Values estimated by a neural network for real and hypothetical materials:

- cubic AlP (aluminum monophosphide) (F-43m), (110) facet, from the bulk band edges: ML-r2SCAN+rVV10 ionization energy 5.94 eV
- triclinic In1 Lu3 O18 Po1 Y6 (P1), (10-1) facet, from the bulk band edges: ML-DFT-r2SCAN ionization energy 5.66 eV
- C8H14N2O9Ca (C2/c), (110) surface, from the bulk band edges: ML-DFT-HSE06 ionization energy 7.27 eV
- rhombohedral Ba2 Cr1 La2 O12 Te2 (R-3), (14-50) facet, from the bulk band edges: ML-r2SCAN+U ionization energy 4.51 eV
- rhombohedral Co1 F6 Li2 Zn1 (R3), (10-17) facet, from the bulk band edges: ML-DFT-HSE06 ionization energy 7.69 eV
- rhombohedral Tl3AsSe3 (thallium arsenic selenide) (R3m), (11-20) facet, from the bulk band edges: ML-DFT-r2SCAN ionization energy 4.72 eV
- hexagonal Mg1 Sb4 Te8 Zn1 (P63/mmc), (0001) facet, from the bulk band edges: ML-DFT-HSE06 ionization energy 5.14 eV
- orthorhombic PbF4 (lead(IV) fluoride) (Fdd2), (110) facet, from the bulk band edges: ML-DFT-HSE06 ionization energy 11.69 eV
- tetragonal Ag4 Ba1 S3 (P4/mmm), (102) facet, from the bulk band edges: ML-DFT-HSE06 ionization energy 4.97 eV
- triclinic In2(C2O4)(MoO3)2·4H2O (P-1), (010) facet, from the bulk band edges: ML-r2SCAN+rVV10 ionization energy 6.45 eV
- triclinic C6H4BaN2O5 (P-1), (100) facet, from the bulk band edges: ML-DFT-HSE06 ionization energy 6.91 eV
- KSn(C2O4)F (P21/c), (111) surface, from the bulk band edges: ML-DFT-HSE06 ionization energy 6.25 eV